Estimates for ideal, clean interfaces

Calculations on the CoPt (100)/Ta2Te3 (20-1) interface with ML-estimated r2SCAN+rVV10 yield an interface separation energy of 1.43 J m⁻². Calculations on the ZrSi2 (010)/TiPtGe (100) interface with ML-estimated r2SCAN+rVV10 (remark: this method failed a lab check: work of separation) yield an interface separation energy of 3.44 J m⁻². With ML-estimated r2SCAN+rVV10, we obtain for the MoC (11-20)/NaNO3 (0001) interface (remark: this method failed a lab check: work of separation) an interface separation energy of 1.94 J m⁻². Calculations on the MoGe2 (100)/PdGe (011) interface with ML-estimated r2SCAN+rVV10 yield an interface separation energy of 2.42 J m⁻². With ML-estimated r2SCAN+rVV10, we obtain for F-43m LiZnN(110) on P4mm BaTiO3(110) an interface separation energy of 1.22 J m⁻². With ML-estimated r2SCAN+rVV10, we obtain for the Be (0001)/GaS (0001) interface (remark: this method failed a lab check: work of separation) an interface separation energy of 0.24 J m⁻². Calculations on Ni (001) in contact with Zr-terminated orthorhombic perovskite-type CaZrO3 (010) with ML-estimated r2SCAN+rVV10 (remark: this method failed a lab check: a work of adhesion's change between two substrates) yield a work of interfacial separation per unit area of 1.85 J m⁻². With ML-estimated r2SCAN+rVV10, we obtain for Ni (111) in contact with α-MoB-type MoB (112) (remark: this method has passed no lab check, and failed one on pairs that react) a work of interfacial separation per unit area of 4.46 J m⁻². Calculations on the MgCu2 (100)/BeSiN2 (010) interface with ML-estimated r2SCAN+rVV10 (remark: this method failed a lab check: work of separation) yield an interface separation energy of 2.25 J m⁻². Calculations on the Pt (111)/K2Se3 (110) interface with ML-estimated r2SCAN+rVV10 (remark: this method failed a lab check: work of separation) yield an interface separation energy of 1.64 J m⁻². With ML-estimated r2SCAN+rVV10, we obtain for R-3 MgPdF6(01-12) on Pmc21 AlInN2(010) [wurtzite (10-10)] an interface separation energy of 1.35 J m⁻². With ML-estimated r2SCAN+rVV10, we obtain for the Mo (100)/Pd (100) interface an interface separation energy of 4.91 J m⁻². With ML-estimated r2SCAN+rVV10, we obtain for the V6Si5 (011)/Ti2InN (10-10) interface an interface separation energy of 1.99 J m⁻². Calculations on Cu (001) in contact with CoO-terminated delafossite-type PtCoO2 (01−11) with ML-estimated r2SCAN+rVV10 (remark: this method has passed no lab check, and failed one on pairs that react) yield a work of interfacial separation per unit area of 2.31 J m⁻². Calculations on the TiAl (101)/Ti3Al (0001) interface with ML-estimated r2SCAN+rVV10 yield an interface separation energy of 4.32 J m⁻². With ML-estimated r2SCAN+rVV10, we obtain for the CoB (110)/GaAs (100) interface (remark: this method failed a lab check: work of separation) an interface separation energy of 2.54 J m⁻². With ML-estimated r2SCAN+rVV10, we obtain for the MgH2 (100)/WSe2 (0001) interface an interface separation energy of 0.23 J m⁻². Calculations on Fm-3m NbN(100) on Fm-3m YP(100) with ML-estimated r2SCAN+rVV10 yield an interface separation energy of 1.35 J m⁻². With ML-estimated r2SCAN+rVV10, we obtain for I4/m Hf5Te4(110) on Cmcm ScGe2(010) an interface separation energy of 1.52 J m⁻². Calculations on the CoSn2 (101)/tetragonal YSi2 (001) interface with ML-estimated r2SCAN+rVV10 yield an interface separation energy of 1.68 J m⁻². Calculations on the GdAlO3 (001)/ZnTe (110) interface with ML-estimated r2SCAN+rVV10 yield an interface separation energy of 0.62 J m⁻². With ML-estimated r2SCAN+rVV10, we obtain for the ThNiSn (100)/tetragonal BaTiO3 (100) interface an interface separation energy of 1.78 J m⁻². With ML-estimated r2SCAN+rVV10, we obtain for Fm-3m Fe3Al(110) on Fm-3m Na2S(111) (remark: this method failed a lab check: work of separation) an interface separation energy of 0.67 J m⁻². Calculations on the Ta5B6 (010)/CdTe (100) interface with ML-estimated r2SCAN+rVV10 (remark: this method failed a lab check: work of separation) yield an interface separation energy of 1.75 J m⁻².